Estimated by a model fitted to DFT

3C-SiC, Ta_C + V_C complex in charge state 0
functional: surrogate r2SCAN
diffusion barrier: 4.69 eV